Properties predicted by machine learning for known or invented materials (not calculations)

Si with an a-HfMgO3 overlayer | ML-r2SCAN with hybrid band edges (remark: a learned potential made the glass; this method failed a lab check) | conduction band offset (HfMgO3 minus Si) 1.66 eV
LuSc/a-SiO2 | ML-r2SCAN (remark: a learned potential made the glass) | work per unit area to separate the interface without relaxation 3.94 J/m2
Nb3Au/a-Al2O3 | ML-r2SCAN (remark: a learned potential made the glass; this method failed a lab check) | EWF 4.07 eV
P6/mmm TaB2(10-11) on Ia-3 Sc2O3(110) | ML-r2SCAN+rVV10 with HSE06 band edges (remark: this method failed a lab check) | electron Schottky barrier 1.82 eV
BaCu2O3 (space group Cmmm), Ba migration by the vacancy mechanism, charge: 2, path: the easiest | ML-r2SCAN on a learned potential's paths | diffusion barrier 2.32 eV
Pt(111)/PdSe2 monolayer junction | ML-r2SCAN+rVV10 | energy per unit area to separate the interface into unrelaxed slabs 1.78 J/m2
orthorhombic LaAg3Ga2 (space group Cmmm, orthorhombic), Ag vacancy migration, path: the easiest | ML-r2SCAN on a learned potential's paths | diffusion barrier 0.58 eV
cubic Al(111) on a cubic Bi12SiO20(100) substrate | ML-r2SCAN+rVV10 (remark: this method failed a lab check) | ideal work of separation 1.65 J/m2
cubic CdTe(111)A/orthorhombic ZrGeTe4(010) heterojunction | ML-r2SCAN+rVV10 with HSE06 band edges | valence band offset (CdTe relative to ZrGeTe4) -0.28 eV
KNiAsO4 (space group I-4) | ML-r2SCAN | effective mass (holes) 12.8 m₀
hexagonal Mg (elemental magnesium) (space group P63/mmc, hexagonal), single silicon impurity atom | ML-r2SCAN | ΔH_sol (elemental solute reference) 0.08 eV
a-Hf0.44Al0.31Mg0.25O1.59 | ML-r2SCAN+rVV10 (remark: a learned potential made the glass) | mass per unit volume 6.54 g/cm^3